Cd2HgSbAs3 [P-1]; ML-HSE06; estimated band gap: 0.39 eV